# Machine-learning estimates (not calculations)

Pt(001) on CeO2(111) (fluorite structure)
functional: ML-r2SCAN+rVV10
remark: this method failed a lab check
work of separation: 1.6 J m-2

Sr-terminated SrSnO3(010)/Cr(110) interface
functional: ML-r2SCAN+rVV10
remark: this method failed a lab check
work of separation: 1.2 J m-2

Al3Sc(111) on B-ended MgB2(10−14) (aluminium diboride structure)
functional: ML-r2SCAN+rVV10
remark: this method failed a lab check
work of separation: 2.2 J m-2

MgCO3(10−14)/Re(0001) interface
functional: ML-r2SCAN+rVV10
remark: this method failed a lab check
work of separation: 0.6 J m-2

CuZn(110) on Ti5Si3(10−10) (Mn5Si3 structure)
functional: ML-r2SCAN+rVV10
remark: this method failed a lab check
work of separation: 3.1 J m-2

YF3(111)/Ir(001) interface
functional: ML-r2SCAN+rVV10
remark: this method failed a lab check
work of separation: 0.7 J m-2

RuSi(110)/Cr(110) interface
functional: ML-r2SCAN+rVV10
remark: this method failed a lab check
work of separation: 4.3 J m-2

TaSi2(11−21)/Pt(111) interface
functional: ML-r2SCAN+rVV10
remark: this method failed a lab check
work of separation: 4.8 J m-2

YTaO4(−111)/Ir(001) interface
functional: ML-r2SCAN+rVV10
remark: this method failed a lab check
work of separation: 1.4 J m-2

ThO2(110)/Nb(110) interface
functional: ML-r2SCAN+rVV10
remark: this method failed a lab check
work of separation: 1.5 J m-2

Ta-terminated tungsten carbide-structured TaN(10−11)/Be(0001) interface
functional: ML-r2SCAN+rVV10
remark: this method failed a lab check
work of separation: 3.7 J m-2

Mo(110) on Pt-ended PtCoO2(0001) (delafossite structure)
functional: ML-r2SCAN+rVV10
remark: this method failed a lab check
work of separation: 6.3 J m-2